formula; space group; method; ratio of bulk to shear moduli (K/G)
MgMnRh₄Ga₂; No. 123; ML-r2SCAN; 2.0
GaAl3Sb2As2; C2; ML-r²SCAN+rVV10; 1.7
GaRhF₆; No. 148; ML-r2SCAN; 1.12
Al₅VPd₄; No. 123; ML-r2SCAN; 2.5
SrGa₂Te₄; No. 70; ML-r²SCAN+rVV10; 1.7
Sr₃WN₄; No. 31; ML-r2SCAN; 4.1
Ti₃CoIr₂GaAl₂; No. 123; ML-r2SCAN; 1.9
Y₅MoAs₄; No. 83; ML-r2SCAN; 1.6
Ag₂ZnGeTe₄; No. 82; ML-r²SCAN+rVV10; 3.0
Ca₂Ga₂S₅; No. 164; ML-r²SCAN+rVV10; 1.8
Bi2Mo3O12; C2/c; ML-r2SCAN; 2.0
Y₂Ag₂SnGe; No. 156; ML-r2SCAN; 1.8
Ga₅Cr(BO₃)₆; No. 194; ML-r2SCAN; 2.0
CaMg₃Cu₈; No. 160; ML-r2SCAN; 2.7
Sc₆S₅; No. 12; ML-r2SCAN; 1.8
Ca₃PbS₄; No. 12; ML-r²SCAN+rVV10; 1.6